Properties predicted by machine learning (not simulated directly)

ML-r²SCAN run on monoclinic Hf7MgCdO16 (Cm, no. 8) finished: E_f = -3.49 eV per atom
ML-r²SCAN+rVV10 run on Ge7Si9 (P-1) finished: E_f = 0.00 eV per atom
ML-r²SCAN+U run on monoclinic AgMo3O6(PO4)2 (Cc, no. 9) finished: E_f = -2.00 eV per atom
ML-r²SCAN run on La2Y5Sc3Ga2Ag (R-3m) finished: E_f = -0.23 eV per atom
ML-r²SCAN run on tetragonal Sr4RhAu (P4/mmm, no. 123) finished: E_f = -0.39 eV per atom
ML-r²SCANh run on tetragonal Zn4CdSi7As12 (I-4, no. 82) finished: E_f = -0.21 eV per atom
ML-r²SCAN run on K3BiO3 (P213) finished: E_f = -1.52 eV per atom
ML-r²SCAN run on orthorhombic CuZnAl (Imm2, no. 44) finished: E_f = -0.09 eV per atom
ML-r²SCAN run on Y3Mn4Fe4ScO16 (P1) finished: E_f = -2.54 eV per atom
ML-r²SCAN+rVV10 run on tetragonal AgGe2O4 (P-42m, no. 111) finished: E_f = -1.31 eV per atom
ML-r²SCAN+rVV10 run on orthorhombic Ba2Au2Bi (Immm, no. 71) finished: E_f = -0.85 eV per atom
ML-r²SCAN run on tetragonal Mg2Ag2Bi (P4/mbm, no. 127) finished: E_f = -0.09 eV per atom
ML-r²SCAN run on tetragonal BaCu2Si2 (I4/mmm, no. 139) finished: E_f = -0.25 eV per atom
ML-r²SCAN+rVV10 run on monoclinic Ag6W2Te3Se4 (C2, no. 5) finished: E_f = -0.11 eV per atom
ML-r²SCAN run on orthorhombic Mn2Pt3PdAu (Cmmm, no. 65) finished: E_f = -0.47 eV per atom
ML-r²SCAN run on trigonal Ta2NbMn9 (P3m1, no. 156) finished: E_f = 0.00 eV per atom